Machine-learning estimates, not calculations

When a complex of the La_Hf substitutional defect and W at a site normally held by Zr at nearest-neighbour separation in HfZrO4 [Pc] (an ordered alloy) is calculated with ML-HSE06 (remark: shallow levels aren't counted), the depth of the -4/-5 level below the CBM is 0.1 eV.

When Zn on Zr's site next to a vacancy of Zr in zircon, ZrSiO4 is calculated with estimated HSE06 (remark: shallow levels aren't counted), the charge transition level (+1/0) below the conduction band minimum is 5.75 eV.

We ran ML-estimated HSE06 on the Sc-on-Be substitution directly beside the Ge_Be substitutional defect in wurtzite BeO (remark: shallow levels aren't counted) and found that its depth of the +1/-1 level below the CBM is 2.54 eV.

When Nb on Ge's site next to Sb on Si's site in zinc-blende SiGe [F-43m] (an ordered alloy) is calculated with ML-HSE06 (remark: shallow levels aren't counted), the +2/+1 level below the conduction band minimum is 0.77 eV.

When the Si_Sn-H_i complex in rutile SnO2 is calculated with ML-predicted HSE06 (remark: shallow levels aren't counted), the charge transition level (+2/+1) below the conduction band minimum is 2.83 eV.

When the nearest-neighbour configuration of P occupying one O site and C substituting for Al in α-Al2O3 is calculated with ML-predicted HSE06 (remark: shallow levels aren't counted), the +2/0 level below the conduction band minimum is 5.62 eV.

We ran surrogate HSE06 on Be on Ga's site next to a vacancy of Zn in InGaZnO4 [P2/m] (an ordered alloy) (remark: shallow levels aren't counted) and found that its 0/-2 thermodynamic level below the CBM is 1.44 eV.

When Nb on Ga's site next to Zn on Ga's site in wurtzite GaN [P63mc] is calculated with surrogate HSE06 (remark: shallow levels aren't counted), the distance of the +1/0 level below the conduction band is 0.65 eV.

When Ta substituting for Al as a nearest neighbour of substitutional Si on the N site in wurtzite AlN is calculated with surrogate HSE06 (remark: shallow levels aren't counted), the CBM-referenced depth of ε(+2/+1) is 4.35 eV.

When the V_C-Si_i complex in 3C-SiC [F-43m] is calculated with ML-HSE06 (remark: shallow levels aren't counted), the E_C − ε(+2/+1) is 0.7 eV.

We ran ML-HSE06 on Ca on Hf's site next to Ti on Hf's site in HfO2 [Pca21] (remark: shallow levels aren't counted) and found that its distance of the -2/-3 level below the conduction band is 1.86 eV.

We ran ML-estimated HSE06 on Se on S's site next to interstitial H in bulk 2H-WS2 (remark: shallow levels aren't counted) and found that its ε(+1/-1) measured down from the conduction band edge is 0.38 eV.